β-cobalt oxide hydroxide by ML-r²SCAN+U -> G 91 GPa
57Ta2O5·18.4Nb2O5·14ZrO2·10.5GeO2 glass by ML-r²SCAN with HSE06's shift (remark: a learned potential made the glass; this method failed a lab check) -> estimated E_Tauc 4.46 eV
Cu6ZnAg3 (space group P21/m), (10-4) surface by ML-r²SCAN -> work function Φ 4.61 eV
Al4N4W (space group P6_3/mmc) by ML-r²SCAN -> formation energy -1.12 eV per atom
Fe5Mo2 (01-18) surface (space group R-3m) by ML-r²SCAN -> work function Φ 4.33 eV
Al4Pt19Si4Ti3 (space group C2) by ML-r²SCAN -> room-temperature resistivity 50 μΩ·cm
FeNi2Pt (space group Cmcm), (311) surface by ML-r²SCAN -> work function Φ 4.91 eV
Sc5Ti2Sb3N7 (space group P2/c), neutral Sc vacancy, Sc-rich by ML-r²SCAN -> E_f 5.99 eV
amorphous S87Ta13 oxide by an ML model of a learned potential -> mass density (ρ) 3.41 g/cm³
ordered MgTe0.2S0.8 (space group C2/m) by ML-HSE06 -> estimated E_gap 2.02 eV
amorphous Sn49Zn31W20 oxide by ML-r²SCAN (remark: a learned potential made the glass) -> static dielectric constant 14.6
ThNiPtGa2 (space group P4/nmm), (112) surface by ML-r²SCAN -> r²SCAN adsorption energy of CH3 0.31 eV